Neural-network predictions for possibly hypothetical materials (not simulated directly)

When Zr₅₇N₃₀W₁₃ glass is calculated with ML-r2SCAN (remark: a learned potential made the glass), the formation energy per atom (E_form) is -0.8 eV per atom.
When a MoSb gate on Al₂O₃, with 4.5 O/nm² at the interface is calculated with ML-r2SCAN (remark: a learned potential made the glass; this method failed a lab check), the effective work function is 5.0 eV.
We ran ML-r2SCAN on La1 Sc3 Se6(010) (C2/m, No. 12) and found that its ionization potential is 5.8 eV.
We ran ML-r²SCAN+rVV10 on Ge/Si site exchange in As6 Cd4 Ge1 Mg1 Si1 (I4̄, No. 82) (charge: 0) and found that its energy cost of swapping two nearby atoms is 0.0 eV.